The following values are all machine-learning estimates of the named functional's results, rather than calculations or measurements. Some random noise has been added.

ML-estimated DFT-r2SCAN | Ta(110) on TiO2-terminated cubic perovskite-type SrTiO$_{3}$(001) with a sheet density of 1.3e15 Zr atoms per cm² between them (remark: not checked against measurements) | work of separation (relaxed, with the impurity staying on whichever surface gives the lower energy) | about 2.25 J/m^2
For reference, the ML-estimated DFT-r2SCAN relaxed separation work (lower of the values for leaving the impurity on the film or on the substrate) for Ag(001) on delafossite-type PdCoO$_{2}$(01$\bar{1}$2) with 3.5e14 F atoms per square centimetre between them (remark: not checked against measurements) is about 1.02 J/m^2.
According to ML-estimated r²SCAN+rVV10, the separation energy per unit area (after relaxation, impurity kept on the side that minimizes the energy) for Pb(111) on Zr-terminated 211 MAX-type Zr$_{2}$SnC(0001) with N at 1.29 monolayer coverage where the two meet (remark: this method has passed no lab check, and failed one on pairs that react) equals 1.11 J/m^2.
Estimated film-substrate work of separation (including relaxation, with the impurity remaining on the surface where it is more stable) for Sb(0001)/bixbyite-type Sc$_{2}$O$_{3}$(110) with 12.5 atoms/nm² of H between film and substrate (remark: this method failed a lab check: a work of adhesion's change between two substrates) (ML-estimated r²SCAN+rVV10): 0.5 J/m^2.
The ML-estimated r²SCAN+rVV10 number for the separation energy per unit area (after relaxation, impurity kept on the side that minimizes the energy) of Nb(110) deposited over S impurities at 2.3e14 cm⁻² on TiAl-terminated antiperovskite-type Ti$_{3}$AlN(111) (remark: this method has passed no lab check, and failed one on pairs that react) is about 3.5 J/m^2.
